A fitted model's guesses for real and hypothetical materials (not calculations)

Calculations on La(001) on Ti-ended Ti2SnC(0001) (211 MAX structure) with ML-r²SCAN+rVV10 (remark: this method failed a lab check) yield a work of separation (WoS) of 2.66 J m-2.
With ML-r²SCAN+rVV10, we obtain for the rutile-type TiO2(100)/Pb(111) interface (remark: this method failed a lab check) a work of separation (WoS) of 0.42 J m-2.
Calculations on Cd(0001) on B-ended TaB2(0001) (aluminium diboride structure) with ML-r²SCAN+rVV10 (remark: this method failed a lab check) yield a work of separation (WoS) of 1.45 J m-2.
With ML-r²SCAN+rVV10, we obtain for the BaO-ended BaZrO3(001)/K(110) interface (remark: this method failed a lab check) a work of separation (WoS) of 0.30 J m-2.
Calculations on Pt(001) on N-ended MoN(11−20) (δ-MoN structure) with ML-r²SCAN+rVV10 (remark: this method failed a lab check) yield a work of separation (WoS) of 2.26 J m-2.
With ML-r²SCAN+rVV10, we obtain for the N-ended Ti3AlN(001)/NiAl(110) interface (remark: this method failed a lab check) a work of separation (WoS) of 2.69 J m-2.
Calculations on the Ti2N(111)/Ir(001) interface with ML-r²SCAN+rVV10 (remark: this method failed a lab check) yield a work of separation (WoS) of 4.99 J m-2.
With ML-r²SCAN+rVV10, we obtain for the Sn-ended CaSnO3(010)/Sc(0001) interface (remark: this method failed a lab check) a work of separation (WoS) of 4.85 J m-2.